Learned estimates of DFT results for known or invented materials (not simulated directly).

LiLa2VO6 (lithium lanthanum vanadium oxide) (P2_1/c), (100) surface by ML-DFT (r2SCAN) => ionization potential (IP) 5.7 eV